Estimated by a model fitted to DFT

{"compound": "ZrTe(10-11) on PdCoO2(0001)", "method": "ML-estimated r²SCAN+rVV10", "work of separation [J/m²]": 5.01}
{"compound": "Im-3m W(100) on Pnnm OsSb2(010)", "method": "ML-estimated r²SCAN+rVV10", "remark": "this method failed a lab check: work of separation", "work of separation [J/m²]": 3.35}
{"compound": "Fm-3m Cu(111) on P6/mmm YGa2(10-11)", "method": "ML-estimated r²SCAN+rVV10", "work of separation [J/m²]": 2.55}
{"compound": "CoSi2(110) on HgF2(100)", "method": "ML-estimated r²SCAN+rVV10", "remark": "this method failed a lab check: work of separation", "work of separation [J/m²]": 3.04}